Machine-learning estimates, not calculations

compound; theory; work of separation W_sep [J/m2]
hexagonal PdTe(0001)/hexagonal La(0001) stack; surrogate r²SCAN+rVV10; 3.07
tetragonal MoSi2(101)/fcc Ag(100) stack; surrogate r²SCAN+rVV10; 2.38